crystal & space group & case & theory & remark & result \\
\hline
NbPd$_{3}$/CdSe(0001) contact & - & - & ML-r2SCAN with HSE06 band edges & this method failed a lab check & n-type Schottky barrier height -0.2 eV \\
TiAsPS$_{2}$O$_{10}$ & P2$_{1}$/c, no. 14 & $\mathrm{C_{Ti}}$, optimal growth conditions for forming the defect & ML-r2SCAN with HSE06 band edges & further charges may be stable & formation energy with the Fermi level at midgap 2.6 eV \\
Ag$_{2}$AsS$_{3}$(010) surface & P-1, no. 2 & - & ML-r2SCAN meta-GGA & - & ionization potential 5.7 eV \\
ZnCoGe & P4/nmm, no. 129 & - & ML-r2SCAN meta-GGA & - & shear modulus 55 GPa \\
I41/amd Sn(110) on P3121 GaPO4(10-12), fit 3 & - & - & ML-r2SCAN+rVV10 with HSE06 band edges & this method failed a lab check & n-type Schottky barrier height 2.5 eV \\
a-Zr$_{52}$B$_{36}$Nb$_{12}$ & - & - & ML-r2SCAN meta-GGA & a learned potential made the glass & formation energy -0.3 eV per atom \\
LaMn3Rh4Ga12 & Im-3 & - & ML-r2SCAN+U & - & E$_{form}$ -0.5 eV per atom \\
non-crystalline In$_{12}$Ge$_{16}$S$_{72}$ & - & - & ML-HSE06 hybrid DFT & a learned potential made the glass & predicted band gap excluding tail states 2.8 eV \\
Mo$_{3}$Ni gate electrode on ZrO$_{2}$, interfacial oxygen 7 nm⁻² & - & - & ML-r2SCAN meta-GGA & a learned potential made the glass & W$_{sep}$ (unrelaxed) 2.7 J/m^2 \\
Ca(111) on ZnTiO3(10−14) (ilmenite structure) & - & - & ML-r2SCAN+rVV10 & this method failed a lab check & work of interfacial separation per unit area 2.1 J/m^2 \\
Ir & Fm-3m & dilute Si solute & ML-r2SCAN meta-GGA & - & dissolution energy from the elemental solute -0.4 eV \\
HfAu$_{2}$CaSe$_{4}$ & C2/c, no. 15 & - & ML-HSEsol & - & clamped-ion dielectric permittivity ε(∞) 7.2 \\